Surrogate-model predictions

## Fm-3m LuS(100) on Pnma MgB4(001)
ML-r2SCAN+rVV10 results
remark: this method failed a lab check: work of separation
work per unit area to separate the interface into two free surfaces: 1.64 J/m^2

## LaRh(111) with a Pt₂B(0001) overlayer
ML-r2SCAN+rVV10 results
work per unit area to separate the interface into two free surfaces: 3.17 J/m^2